Estimates, from a fitted model

# ML-estimated highest Raman-active frequency [wavenumbers]
NdAl₃Fe₄O₁₂, 780
MgNi2As2, 290
CdMo₂Se₄, 290
K₆Fe₁₁Cu₂Te₁₂S₄, 350
ZrCrGe₂AuIr₃, 280
As2S, 360
Ba3As3ClO10, 910
La₂Cd₂CoMo₂O₁₂, 820